crystal, functional, remark, estimated Tauc gap energy E_T [eV]
Si0.82B0.18O0.839N0.714 glass, ML-r²SCAN with HSE06's shift, a learned potential made the glass; this method failed a lab check, 5.1
65.3Al2O3–34.7MgO glass (mol%), ML-r²SCAN with HSE06's shift, a learned potential made the glass; this method failed a lab check, 5.2
47.6HfO2–19Al2O3–19SrO–14.3TiO2 glass (mol%), ML-r²SCAN with HSE06's shift, a learned potential made the glass; this method failed a lab check, 4.5
Sb12Ge20Se57Ca11 glass, ML-r²SCAN with HSE06's shift, a learned potential made the glass; this method failed a lab check, 1.7
Hf0.69Si0.31O0.8N0.8 glass, ML-r²SCAN with HSE06's shift, a learned potential made the glass; this method failed a lab check, 3.6
Si0.67Bi0.3Ca0.03O1.511N0.206 glass, ML-r²SCAN with HSE06's shift, a learned potential made the glass; this method failed a lab check, 4.1
Si0.54Al0.3Zr0.16O1.233N0.411 glass, ML-r²SCAN with HSE06's shift, a learned potential made the glass; this method failed a lab check, 4.3
77B2O3–23Al2O3 glass (mol%), ML-r²SCAN with HSE06's shift, a learned potential made the glass; this method failed a lab check, 7.4
amorphous Ba95Co5 oxide, ML-r²SCAN with HSE06's shift, a learned potential made the glass; this method failed a lab check, 3.4
amorphous Ta59Si29Zr12 oxide, ML-r²SCAN with HSE06's shift, a learned potential made the glass; this method failed a lab check, 4.9
amorphous As42Si7S51, ML-r²SCAN with HSE06's shift, a learned potential made the glass; this method failed a lab check, 1.9
65.8TeO2–26.8Al2O3–7.4Ta2O5 glass (mol%), ML-r²SCAN with HSE06's shift, a learned potential made the glass; this method failed a lab check, 4.0
amorphous As40Ge14Sb10Se36, ML-r²SCAN with HSE06's shift, a learned potential made the glass; this method failed a lab check, 1.1
amorphous In52N20Zn20Ga8 oxide, ML-r²SCAN with HSE06's shift, a learned potential made the glass; this method failed a lab check, 2.6
Y60Sb22Te18 glass, ML-r²SCAN with HSE06's shift, a learned potential made the glass; this method failed a lab check, 2.3
S33Si8Se31Al28 glass, ML-r²SCAN with HSE06's shift, a learned potential made the glass; this method failed a lab check, 2.8